Estimated by a model fitted to DFT

Q: What does ML-estimated r2SCAN+rVV10 give for the Ag₂SiS₃ (101̄) (P2₁/c)/WSe₂ (0001) (P6₃/mmc) interface?
A: The work of separation is 0.3 J/m².

Q: What does ML-estimated r2SCAN+rVV10 give for the CrSi₂ (101̄0) (P6₂22)/ScPdSb (100) (F4̄3m) interface?
A: The work of separation is 2.7 J/m².